amorphous Hf64Fe32Bi4 oxide by ML-r2SCAN+rVV10 (remark: a learned potential made the glass) => gravimetric density 8.4 g cm⁻³
Fm-3m Au(100) on P4/mbm Mo3B2(100) by ML-r2SCAN+rVV10 (remark: this method failed a lab check) => work of separation 3.6 J/m^2
Fe5Rh2O12 [C2/m], (100) surface by ML-DFT-r2SCAN => surface energy 1.0 J/m^2
RbTmS2 (0001) (R-3m) with a SbI3 (0001) (R-3) overlayer by ML-r2SCAN+rVV10 with HSE06 band edges (remark: 4f levels left out) => hole barrier from SbI3 into RbTmS2 -2.0 eV
4H-SiC–Ge0.6Al0.4O1.1P0.47 interface by ML-r2SCAN with hybrid band edges (remark: a learned potential made the glass; this method failed a lab check) => ΔE_c (Ge0.6Al0.4O1.1P0.47 relative to 4H-SiC) 0.5 eV
RbGdCdTe3 (rubidium gadolinium cadmium telluride) [Cmcm, #63], Gd vacancy (V_{Gd}) by ML-DD-RSH-CAM (remark: further charges may be stable) => acceptor level (-/0) above E_v 0.6 eV
monolayer MoSSe (Se side down) on Ni(111) by ML-r2SCAN+rVV10 => work of adhesion W_adh for rigid separation 1.2 J/m^2
Lu4GaTe3 [Cmmm], (131) surface by ML-DFT-r2SCAN => work function φ 3.3 eV
Nb72Cu28 metallic glass by ML-DFT-r2SCAN (remark: a learned potential made the glass; the modulus is about 15% above a fully relaxed glass's) => Young's modulus of elasticity 107 GPa
Zr6CoGa2 intermetallic [P-62m, #189] by ML-DFT-r2SCAN (remark: without LO-TO splitting) => maximum zone-center phonon frequency (no LO-TO splitting) 216 cm^-1
Al2Ti3Si2O13 [P312, #149], temperature: 300 by ML-DFT-r2SCAN => Tr(κ_L)/3 of the isotopically pure material at room temperature (BTE, r2SCAN functional) 10 W/m·K
Li3Se4 [C2] by ML-r2SCAN and r2SCAN+rVV10 => static ε_r 15
orthorhombic Sc2W3O12, substitutional Mg on the Sc site (Mg_{Sc}), in the growth that favours it most by ML-r2SCAN with HSE06 band edges (remark: further charges may be stable) => energy of defect formation with the Fermi level at the gap centre 0.6 eV
V4H3Te [Pm-3m, #221], neutral vanadium vacancy (Vac_{V}), V-rich by ML-DFT-r2SCAN => formation energy E_f 0.2 eV
amorphous Sb28Si8S41Se23 by ML-r2SCAN+D3 (remark: a learned potential made the glass) => predicted band gap excluding tail states 1.8 eV
film of V (110) (Im-3m) on MgWO4 (110) (P2/c) by ML-r2SCAN+rVV10 (remark: this method failed a lab check) => work of separation 2.8 J/m^2
NaErCl4 (sodium erbium chloride) [P2/c, #13], (1 1 -1) face by ML-DFT-r2SCAN => surface energy 0.2 J/m^2
YAuTe2 (yttrium gold telluride) [P3m1, #156], Au vacancy (V_{Au}) by ML-r2SCAN with HSE06 band edges (remark: further charges may be stable) => donor level (0/+) above E_v 0.0 eV
TaCoMoIr intermetallic [F-43m, #216] by ML-DFT-r2SCAN => bulk modulus K 263 GPa
Ba2MnO3 [C2/c], (112) surface by ML-r2SCAN+rVV10 => surface energy 0.9 J/m^2
Na2FeSiSe4 [I-42m, #121] by ML-r2SCAN and r2SCAN+rVV10 => static ε_r 11
Co3ZrO5 (cobalt zirconium oxide) [P21/m, #11], (1 0 0) face, from the bulk band edges by ML-r2SCAN+U => VBM depth below vacuum 5.2 eV
amorphous SiO2/HfO2 with an oxide layer of 50% Al and 50% Sc, at 10.9×10¹⁴ cations/cm² by ML-DFT-r2SCAN (remark: a learned potential made the glass; this method failed a lab check; the HfO2 is largely crystalline) => threshold-voltage change (ΔV_TH) -0.02 V
Ni5Cr2O8 (nickel chromium oxide) [Immm, #71] by ML-r2SCAN+U => predicted band gap 2.5 eV
K4CdPu3O12 (potassium cadmium plutonium oxide) [Im-3m, #229] by ML-r2SCAN+U => E_form -2.4 eV per atom
Mg5OsO6 [C2/m] by ML-DFT-r2SCAN => E_form -2.5 eV per atom
Al (001)/rock salt-type KCl (110) by ML-r2SCAN+rVV10 with HSE06 band edges => Schottky barrier Φ_n 2.6 eV
Hf15Ga5Fe4 intermetallic [Im-3, #204], (3 2 1) face by ML-DFT-r2SCAN => surface energy 2.0 J/m^2
CaGd3LuSi3O13 [P63, #173] by ML-DFT-r2SCAN => static ε_r 14
Co(Ru) alloy at 450 K by ML-DFT-r2SCAN => grain-boundary segregation free energy ΔG_seg -0.2 eV
Ga2O5 [Cmc21], O vacancy, in the growth that favours it most by ML-r2SCAN+rVV10 with HSE06 band edges (remark: further charges may be stable) => energy of defect formation with the Fermi level at the gap centre 0.5 eV
Hf4Ag2BPt3Se8 [P-3m1, #164] by ML-r2SCAN+rVV10 => plasma frequency ω_p 2.4 eV